These calculated values have been blurred a little, so none is exact

monoclinic HfO2 (space group P21/c), one La atom in place of a host Hf atom next to a single Sn atom replacing Hf | approximate HSE06 | stabilization energy of the pair in La_Hf(-1) + Sn_Hf(-2) → La_Hf–Sn_Hf(-3) -0.09 eV